Machine-learned estimates follow: all values approximate what the named method would give, and none is a calculation or measurement. Some random noise has been added.

When one Ni atom in an interstitial position and the N-on-O substitution in adjacent positions in the Y2O3 (Ia-3) lattice is treated with ML-predicted HSE06, the binding energy (energy released when two neutral defects form a neutral pair) is 4.2 eV.
Method: ML-predicted r2SCAN; property: segregation energy (minimum dopant energy over interface sites minus its energy within the semiconductor); structure: the Zn_Si substitutional defect at the interface that Si(001) forms with TiCu (remark: an idealized interface); value: about -2.0 eV.
In this work, the interfacial segregation energy (energy at the preferred interface site, taking the semiconductor interior as zero) for an interstitial Mn atom at the junction of Pd (fcc) and SiGe(110) (remark: an idealized interface) at the ML-predicted r2SCAN level is about -2.5 eV.
Note that the ML-predicted HSE06 pair stabilization energy (energy saved by combining two neutral defects into a neutral complex) for the Pd-on-Si substitution and interstitial Mo on neighbouring sites in Si is 1.5 eV.
The value we adopt for the ML-predicted HSE06 pair binding energy (neutral charge states, negative if unbound) of the nearest-neighbour configuration of one La atom in place of a host Ge atom and the Ta-on-Si substitution in SiGe is 3.5 eV.
